Estimates for ideal, clean interfaces

Within ML-estimated r²SCAN+rVV10, bcc Li(111)/rhombohedral Ca2PI(10-14) (remark: this method failed a lab check: work of separation) is found to have a work of separation of 0.62 J m⁻².
γ′-Cu3Al(100)/tetragonal WSi2(110) was studied in ML-estimated r²SCAN+rVV10, where its work of separation equals 3.6 J m⁻².
cubic LaMg2(100)/cubic GaN(100) was studied in ML-estimated r²SCAN+rVV10 (remark: this method failed a lab check: work of separation), where its work of separation equals 4.34 J m⁻².
R-3c NaNO3(0001) on P-3m1 MgBr2(0001) was studied in ML-estimated r²SCAN+rVV10, where its work of separation equals 0.16 J m⁻².